LaY11Ge9Ir3Rh [No. 123] by ML-r2SCAN → imaginary dielectric function ε2 (interband only) at 5 eV 9.2
Ca3In4Ga2Cu3 [No. 6] by ML-r2SCAN → imaginary dielectric function ε2 (interband only) at 5 eV 4.68